Surrogate-model predictions

When RuTe₂(100) covered by ScPtSb(100) is calculated with ML-estimated r2SCAN+rVV10, the work per unit area to separate the interface into two free surfaces is 1.5 J/m².
We ran ML-estimated r2SCAN+rVV10 on P42/n Zr3Si(100) on I41/amd BaCu2O2(001) (remark: this method failed a lab check: work of separation) and found that its work per unit area to separate the interface into two free surfaces is 2.9 J/m².
We ran ML-estimated r2SCAN+rVV10 on Fm-3m Au(111) on Fm-3m Cu(110) and found that its work per unit area to separate the interface into two free surfaces is 2.9 J/m².
We ran ML-estimated r2SCAN+rVV10 on SrIn₂P₂(0001) covered by RbTmS₂(0001) and found that its work per unit area to separate the interface into two free surfaces is 0.3 J/m².
When Ba(110) on a fluorite-structured SrF₂(111) substrate is calculated with ML-estimated r2SCAN+rVV10 (remark: this method failed a lab check: a work of adhesion's change between two substrates), the reversible work per unit area to separate the interface into two free surfaces is 0.4 J/m².
When Cm ScAl3N4(010) [wurtzite (11-20)] on Cmc21 Si2N2O(100) is calculated with ML-estimated r2SCAN+rVV10, the work per unit area to separate the interface into two free surfaces is 3.5 J/m².
We ran ML-estimated r2SCAN+rVV10 on Ga(010) on a ζ-Fe2N-structured Mo₂C(111) substrate (remark: this method has passed no lab check, and failed one on pairs that react) and found that its reversible work per unit area to separate the interface into two free surfaces is 3.1 J/m².
We ran ML-estimated r2SCAN+rVV10 on CaTiO₃(100) covered by Ti₅Al₂C₃(0001) (remark: this method failed a lab check: work of separation) and found that its work per unit area to separate the interface into two free surfaces is 2.9 J/m².
We ran ML-estimated r2SCAN+rVV10 on I4/mcm Ta2Ni(211) on R-3m Bi(0001) and found that its work per unit area to separate the interface into two free surfaces is 2.1 J/m².
When Fm-3m Cu(111) on P-3m1 Co2AlSi2(11-20) is calculated with ML-estimated r2SCAN+rVV10, the work per unit area to separate the interface into two free surfaces is 3.2 J/m².
When Tm(0001) covered by TiRu(100) is calculated with ML-estimated r2SCAN+rVV10, the work per unit area to separate the interface into two free surfaces is 4.3 J/m².
We ran ML-estimated r2SCAN+rVV10 on ZnRh₂O₄(110) covered by Fe₃O₄(110) (remark: this method failed a lab check: work of separation) and found that its work per unit area to separate the interface into two free surfaces is 2.5 J/m².
We ran ML-estimated r2SCAN+rVV10 on Pd₁₃Te₃(111) covered by Fe₄N(111) and found that its work per unit area to separate the interface into two free surfaces is 3.5 J/m².
When P63/mmc Ti3SiC2(0001) on Im-3m Na(111) is calculated with ML-estimated r2SCAN+rVV10, the work per unit area to separate the interface into two free surfaces is 1.4 J/m².
We ran ML-estimated r2SCAN+rVV10 on CoPt(100) covered by Ti₅Si₃(10-10) and found that its work per unit area to separate the interface into two free surfaces is 5.2 J/m².
We ran ML-estimated r2SCAN+rVV10 on R-3m Sb2Te3(0001) on R-3m RbSmSe2(0001) and found that its work per unit area to separate the interface into two free surfaces is 0.3 J/m².